# Properties predicted by machine learning for known or invented materials

When monoclinic Ho₂GaGe in P2₁/m is calculated with ML-r²SCAN, the bulk modulus is 85 GPa.
When monoclinic SrLiInSe₃ in P2₁/m is calculated with ML-r2SCAN+rVV10, the hole mass is 1.05 m_e.
When Rb2Pb(OH)6 in R-3 is calculated with ML-HSE, the predicted band gap is 3.85 eV.
We ran ML-r2SCAN+rVV10 on amorphous Se75Zn25 oxide (remark: a learned potential made the glass) and found that its Young's modulus is 39.9 GPa.
When ZnTe (110) on Ba₃As₂O₈ (011̄2) is calculated with ML-r2SCAN+rVV10 with HSE06 band edges, the valence offset (film less substrate) is 3.20 eV.
We ran ML-r2SCAN+rVV10 on monolayer WSSe (Se side down) on Mo(110) and found that its unrelaxed work of separation is 1.35 J/m².
When a single Mo ↔ As site swap in rhombohedral Mo₃As₄ in R3̄ (charge: 0) is calculated with ML-r²SCAN, the energy to exchange two nearby atoms is 4.05 eV.
We ran ML-r2SCAN+rVV10 on trigonal ZnInAlTe₄ in P31c (temperature: 300) and found that its mean lattice thermal conductivity with one isotope of each element at 300 K by the Boltzmann equation in r2SCAN is 4.5 W/(m K).
When orthorhombic AlGa₂HS₄ in Pccm is calculated with ML-r²SCAN, the formation energy is -0.83 eV per atom.
When Mg on In's site in InF3 in R-3c (in the growth that favours it most) is calculated with ML-r2SCAN with HSE06 band edges (remark: further charges may be stable), the formation energy with Fermi level in mid gap is 0.62 eV.
We ran ML-r²SCAN on orthorhombic NaMoO₂(AsO₄) in Pna2₁ and found that its predicted band gap is 2.99 eV.
We ran ML-r2SCAN+rVV10 on tetragonal Sr₂Pb₂TeSe₃ in I4/mmm and found that its formation energy is -1.46 eV per atom.